* orthorhombic IrZr2Si (Amm2, No. 38): ML-r2SCAN ρλ product along the least favorable axis 18.7 ×10⁻¹⁶ Ω m²
* P63/mmc Ti2AlC(0001) on P42/mnm TiO2(110): ML-r²SCAN+rVV10 interface dipole potential step ΔV -0.21 eV
* film of cubic titanium nitride (100) on hexagonal PtSn(10-10): ML-r²SCAN+rVV10 contact potential across the interface -1.66 eV
* orthorhombic YHf2Al2SiBPt3 (Cmcm, No. 63): ML-r2SCAN speed of longitudinal sound waves 4.91 km/s